Estimates for ideal, clean interfaces

| Compound | Method | Remark | Work of separation W_sep [J/m^2] |
|---|---|---|---|
| hexagonal AcCl3 (10-10)/cubic Cs2TeBr6 (111) interface | ML-predicted r2SCAN+rVV10 | - | 0.21 |
| P63/mcm Ti5Si3(10-10) on Pm-3n Nb3Te(100) | ML-predicted r2SCAN+rVV10 | - | 3.87 |
| trigonal GeO2 (10-10)/cubic GaAs (110) interface | ML-predicted r2SCAN+rVV10 | - | 1.63 |
| rock-salt InTe (100)/orthorhombic PtSi (011) interface | ML-predicted r2SCAN+rVV10 | - | 1.08 |
| hexagonal WC (10-10)/cubic YSe (100) interface | ML-predicted r2SCAN+rVV10 | - | 2.64 |
| Re(0001) on ZnF2(110) (rutile structure) | ML-predicted r2SCAN+rVV10 | this method failed a lab check: a work of adhesion's change between two substrates | 0.84 |
| Fm-3m Cs2SnCl6(111) on R-3m Sb2Te2Se(0001) | ML-predicted r2SCAN+rVV10 | - | 0.23 |
| pyrite-type PdSb2 (111)/cubic ZrMo2 (111) interface | ML-predicted r2SCAN+rVV10 | - | 4.06 |